Rough figures, taken from calculations and perturbed at random

At the approximate DFT (r2SCAN) level, migration of the S$_{O}$–V$_{O}$ pair in tetragonal tin monoxide [P4/nmm] (q = +2) shows a migration barrier (within the (0 0 1) plane) of 0.92 eV.

At the approximate hybrid DFT (HSE06) level, the H$_{i}$–H$_{i}$ pair in monoclinic HZO [Pc] (ordered alloy) shows a binding energy (positive if they attract) (H_i(-1) + H_i(-1) → H_i–H_i(-2)) of 0.15 eV.

According to approximate hybrid DFT (HSE06), the V$_{Si}$–P$_{C}$ pair in 4H-silicon carbide (remark: P_C–v_Si(0) can rearrange into a lower defect; P_C–v_Si can rearrange into a lower defect; v_Si can rearrange into a lower defect) has a binding energy (positive if they attract) (Fermi level at the valence band's top) of 0.89 eV.

According to approximate hybrid DFT (HSE06), the Ga$_{Mg}$–Al$_{Mg}$ pair in magnesium oxide has a binding energy (positive if they attract) (between neutral defects) of 1.36 eV.

At the approximate hybrid DFT (HSE06) level, the V$_{Hf}$–Si$_{Hf}$ pair in hafnon (hafnium silicate) shows a transition level below conduction band (0/-1) of 5.59 eV.

According to approximate DFT (r2SCAN), Ag$_{i}$ migration in cuprite cuprous oxide [Pn-3m] (q = +1) (remark: The lowest form's or the saddle's largest moves, in the smaller cell and then in HSE06, add up to over 0.8 Å, so HSE06's value is less sure) has a migration barrier (in all three dimensions) of 0.32 eV.

According to approximate hybrid DFT (HSE06), Al on Y's site next to a vacancy of O in cubic Y2O3 [Ia-3] has a binding energy (positive if they attract) (Al_Y(0) + v_O(+1) → Al_Y–v_O(+1)) of 0.61 eV.

At the approximate hybrid DFT (HSE06) level, the H$_{i}$–V$_{In}$ pair in monoclinic IGZO [P2/m] (ordered alloy) shows a binding energy (positive if they attract) (Fermi level at mid-gap) of 1.96 eV.

At the approximate DFT (r2SCAN) level, Ca migration by the interstitial mechanism in Si [Fd-3m] (diamond-cubic, charge +2) shows a migration barrier (in all three dimensions) of 1.08 eV.

At the approximate hybrid DFT (HSE06) level, the Si$_{Al}$–Ge$_{Al}$ pair in aluminum nitride shows a binding energy (positive if they attract) (Fermi level at the valence band's top) of -0.58 eV.

At the approximate hybrid DFT (HSE06) level, As on Ga's site next to a vacancy of Ga in zinc-blende GaAs [F-43m] (remark: As_Ga–v_Ga can rearrange into a lower defect; v_Ga can rearrange into a lower defect) shows a binding energy (positive if they attract) (As_Ga(+1) + v_Ga(-3) → As_Ga–v_Ga(-2)) of 0.89 eV.

At the approximate DFT (r2SCAN) level, Au migration by the vacancy mechanism in NiSi [Pnma] (orthorhombic, on Ni's site, paired with a vacancy of Ni) shows a migration barrier (along [0 1 0]) of 2.43 eV.

According to approximate hybrid DFT (HSE06), the N$_{S}$–N$_{S}$ pair in 2H-tungsten disulfide (remark: N_S–N_S(-2) has its parts in two layers) has a binding energy (positive if they attract) (Fermi level at mid-gap) of 0.14 eV.

According to approximate hybrid DFT (HSE06), the S$_{N}$–P$_{N}$ pair in gallium nitride has a binding energy (positive if they attract) (P_N(0) + S_N(+1) → P_N–S_N(+1)) of 0.03 eV.

At the approximate hybrid DFT (HSE06) level, the V$_{O}$–N$_{O}$ pair in c-indium oxide shows a binding energy (positive if they attract) (N_O(-1) + v_O(+2) → N_O–v_O(+1)) of 1.15 eV.

At the approximate DFT (r2SCAN) level, F$_{i}$ migration in zinc blende ZnS [F-43m] (q = -1) shows a migration barrier (in all three dimensions) of 1.31 eV.

According to approximate hybrid DFT (HSE06), Zn$_{i}$ migration in fluorite-type calcium fluoride [Fm-3m] (q = +2) has a migration barrier (in all three dimensions) of 2.5 eV.

At the approximate hybrid DFT (HSE06) level, Ag migration by the interstitial mechanism in Al2O3 [C2/m] (θ-phase, charge +1) (remark: The lowest form's or the saddle's largest moves, in the smaller cell and then in HSE06, add up to over 0.8 Å, so HSE06's value is less sure) shows a migration barrier (along [0 1 0]) of 0.33 eV.

According to approximate DFT (r2SCAN), As migration by the vacancy mechanism in TiSi2 [Fddd] (C54, on Si's site, paired with a vacancy of Si) has a migration barrier (along [3 -1 0]) of 0.6 eV.

According to approximate hybrid DFT (HSE06), the Mg$_{Zr}$–La$_{Zr}$ pair in monoclinic zirconia (remark: the host may rearrange around La_Zr–Mg_Zr(0)) has a binding energy (positive if they attract) (between neutral defects) of 1.53 eV.

At the approximate hybrid DFT (HSE06) level, the N$_{O}$–Mg$_{Hf}$ pair in orthorhombic hafnium oxide [Pca2$_1$] shows a binding energy (positive if they attract) (Mg_Hf(-1) + N_O(+3) → Mg_Hf–N_O(+2)) of 3.23 eV.

At the approximate hybrid DFT (HSE06) level, Ga on Si's site next to S on O's site in alpha-quartz SiO2 [P3221] shows a transition level below conduction band (+1/0) of 5.3 eV.

At the approximate hybrid DFT (HSE06) level, the V$_{W}$–Re$_{W}$ pair in 2H-tungsten diselenide [P6$_3$/mmc] (remark: at or just beyond a band edge in HSE06) shows a transition level above valence band (+1/0) of -0.43 eV.

According to approximate DFT (r2SCAN), Mn$_{i}$ migration in ordered zinc blende SiGe [F-43m] (q = 0, unpaired electrons: 3) has a migration barrier (in all three dimensions) of 0.35 eV.